Machine-learning estimates, not calculations

Formula, Functional, Remark, Result
cubic trivanadium silicide (110) deposited on rhombohedral bismuth(01-12), ML-estimated r2SCAN+rVV10, -, work of separation (WoS) 2.75 J/m^2
cubic ruthenium aluminide (111) deposited on cubic lithium iodide (100), ML-estimated r2SCAN+rVV10, this method failed a lab check: work of separation, work of separation (WoS) 1.13 J/m^2
cubic iridium(100) deposited on monoclinic Pt3Si(10-1), ML-estimated r2SCAN+rVV10, -, work of separation (WoS) 4.26 J/m^2
tetragonal krypton difluoride (101) deposited on enargite Cu3AsS4(010), ML-estimated r2SCAN+rVV10, -, work of separation (WoS) 0.7 J/m^2
rhombohedral KYS2(0001) deposited on cubic indium phosphide (111)B, ML-estimated r2SCAN+rVV10, -, work of separation (WoS) 0.65 J/m^2
cubic copper niobium sulfide (110) deposited on marcasite-type osmium diantimonide (110), ML-estimated r2SCAN+rVV10, -, work of separation (WoS) 0.91 J/m^2
Pnma HfSi(001) on I4/mmm SrGa4(101), ML-estimated r2SCAN+rVV10, -, work of separation (WoS) 1.99 J/m^2
monoclinic Nb2Se(100) deposited on trigonal Co2AlSi2(0001), ML-estimated r2SCAN+rVV10, -, work of separation (WoS) 1.95 J/m^2
hexagonal hafnium(10-11) deposited on monoclinic gallium oxide (100), ML-estimated r2SCAN+rVV10, this method failed a lab check: work of separation, work of separation (WoS) 3.26 J/m^2
β′-TaRu(110) deposited on cubic yttrium nitride (100), ML-estimated r2SCAN+rVV10, this method failed a lab check: work of separation, work of separation (WoS) 2.87 J/m^2
cubic SnF3(100) deposited on cubic sodium bromide (110), ML-estimated r2SCAN+rVV10, -, work of separation (WoS) 0.47 J/m^2
fluorite-type dysprosium dihydride (110) deposited on hexagonal samarium(0001), ML-estimated r2SCAN+rVV10, -, work of separation (WoS) 1.69 J/m^2
R-3m NaErS2(10-14) on R-3m Sr2NBr(10-11), ML-estimated r2SCAN+rVV10, -, work of separation (WoS) 0.6 J/m^2
cubic FeNi3(111) deposited on MAX-phase V2GaC(0001), ML-estimated r2SCAN+rVV10, -, work of separation (WoS) 5.51 J/m^2
fcc palladium(100) deposited on tetragonal Ta4N5(001), ML-estimated r2SCAN+rVV10, -, work of separation (WoS) 3 J/m^2
Fd-3m LaPt2(110) on Pm-3m ThTe(110), ML-estimated r2SCAN+rVV10, -, work of separation (WoS) 2.72 J/m^2
pyrite-type copper disulfide (100) deposited on tetragonal TiGa3(001), ML-estimated r2SCAN+rVV10, -, work of separation (WoS) 2.5 J/m^2
silver(001) on top of Ti-ended aluminium diboride-structured titanium diboride (0001), ML-estimated r2SCAN+rVV10, "this method has passed no lab check, and failed one on pairs that react", interfacial cleavage energy 3.33 J/m^2
hexagonal NbAu2(10-10) deposited on cubic silver bromide (100), ML-estimated r2SCAN+rVV10, this method failed a lab check: work of separation, work of separation (WoS) 2.03 J/m^2
hexagonal molybdenum mononitride (10-10) deposited on cubic HoTl(100), ML-estimated r2SCAN+rVV10, -, work of separation (WoS) 3.56 J/m^2
C15 MgCu2(110) deposited on orthorhombic lanthanum indate (001), ML-estimated r2SCAN+rVV10, this method failed a lab check: work of separation, work of separation (WoS) 1.72 J/m^2
osmium(0001) on top of litharge-structured lead(II) oxide (001), ML-estimated r2SCAN+rVV10, this method failed a lab check: a work of adhesion's change between two substrates, interfacial cleavage energy 1.07 J/m^2
cubic hafnium nitride (100) deposited on thortveitite-type indium disilicate (010), ML-estimated r2SCAN+rVV10, this method failed a lab check: work of separation, work of separation (WoS) 2.81 J/m^2
fcc copper(100) deposited on cubic YPt3(100), ML-estimated r2SCAN+rVV10, -, work of separation (WoS) 3.93 J/m^2